Estimates from a network trained on simulations for known or invented materials

According to ML-r2SCAN, amorphous (WO3)0.554(SiO2)0.359(P2O5)0.087 (remark: a learned potential made the glass) has a total dielectric constant (electronic + ionic) of 6.98.
At the ML-r2SCAN level, a-SiO2/(Rb,Al)Ox/a-HfO2 (Rb:Al = 75:25 in the interlayer) (remark: a learned potential made the glass; this method failed a lab check; the HfO2 is largely crystalline) shows a ΔVth of -1.631 V.
At the ML-r²SCAN+rVV10 level, Cu3Ga2Ir3Ru2Zr2 [#115] shows a predicted Eg of 0.00 eV.
According to ML-HSE06, H_i in Ag2CdGeSe4 [#121] (remark: further charges may be stable) has a (+1/0) donor level above the valence band of 0.84 eV.